Surrogate-model predictions.

| Crystal | Symmetry | Method | Lowest plasmon excitation energy [eV] |
|---|---|---|---|
| Ba2MgRh | Fm-3m | ML-r2SCAN | 6.8 |
| CaSc2MgPd4 | R-3m | ML-r2SCAN | 10.8 |
| Sr2Zn3Ge4Sb | P-4m2 | ML-r2SCAN | 13.3 |
| Sc2Al36Zn3Co6Cu | R-3m | ML-r2SCAN | 16.6 |
| Mg4Al3Cu9 | Cmmm | ML-r2SCAN | 13.6 |
| LaGa3 | Pmmn | ML-r2SCAN | 13.3 |
| YPt2Cu | Immm | ML-r2SCAN | 11.8 |
| Bi3Pd2Pt2Sn4 | Immm | ML-r2SCAN | 13.9 |
| Al6VGe5 | Cmmm | ML-r2SCAN | 16.9 |
| Rh2PtCa3 | P4/mmm | ML-r2SCAN | 10.5 |
| Nb5VW4 | P4/mmm | ML-r2SCAN | 13.4 |
| BaNb3Hg8Pt24 | P2/m | ML-r2SCAN | 18.7 |
| ZrZnCoSn | F-43m | ML-r2SCAN | 15.5 |
| Nb3V9Rh16 | Immm | ML-r2SCAN | 10.2 |
| Y2Pd2Zn3 | C2/m | ML-r2SCAN | 12.5 |
| Sn3AsSSe | P21/m | ML-r²SCAN+rVV10 | 16.0 |